Machine-learning estimates for possibly hypothetical materials:

ML-r2SCAN+rVV10 run on Sc6GeZn2Te3 (space group C2/m) finished: rms electron group velocity at EF = 3.10 ×10⁵ m/s
ML-r²SCAN run on Al3GaPd4Ru2Au12 (space group P1) finished: rms electron group velocity at EF = 4.87 ×10⁵ m/s
ML-r²SCAN run on BaPdIrY (space group R3m) finished: rms electron group velocity at EF = 4.36 ×10⁵ m/s
ML-r²SCAN run on Mg3NiRh2 (space group P4/mmm) finished: rms electron group velocity at EF = 6.47 ×10⁵ m/s
ML-r²SCAN run on SrOs2Ge2 (space group P4/nmm) finished: rms electron group velocity at EF = 4.00 ×10⁵ m/s
ML-r²SCAN run on ScNAl (space group P-6m2) finished: rms electron group velocity at EF = 5.84 ×10⁵ m/s
ML-r²SCAN run on RhPd3Cu (space group P21/m) finished: rms electron group velocity at EF = 2.78 ×10⁵ m/s
ML-r²SCAN run on CaSi3Pd17Rh (space group P-31c) finished: rms electron group velocity at EF = 2.54 ×10⁵ m/s